Machine-learning estimates, not calculations

Calculations on Sr2Si(100) (Pnma) deposited on AlGaN2(010) (Pmc21) [wurtzite (10-10)] with surrogate r2SCAN+rVV10 yield a separation work of 1.58 J/m^2.
With surrogate r2SCAN+rVV10, we obtain for LuMg(100) (Pm-3m) deposited on In(101) (I4/mmm) a separation work of 2.32 J/m^2.